According to ML-DFT-r2SCAN, Mn<sub>3</sub>WN<sub>4</sub> [Pmn2<sub>1</sub>, No. 31] has a mean electron mass of 2.10 electron masses.